Surrogate-model predictions for known or invented materials (not simulated directly):

[ML-r2SCAN meta-GGA] C4H4N2 (P2_1/c): εs = 3.89
[ML-r2SCAN and r2SCAN+rVV10] OsMo3Se8 (P-6m2): εs = 13.3
[ML-r2SCAN and r2SCAN+rVV10] Bi2Ca2S5 (P-3m1): εs = 29.5
[ML-r2SCAN meta-GGA] Bi2Se2O5(SeO3)2 (P2_1/c): εs = 20.1